{"compound": "Cs4NiPdBiP3", "space_group": "Amm2", "method": "ML-r²SCAN+rVV10", "energy separation to the next conduction band [eV]": 0.23}
{"compound": "Cu2MnSb", "space_group": "I4/mmm", "method": "ML-r²SCAN", "lowest bare plasma energy over all polarisations [eV]": 4.54}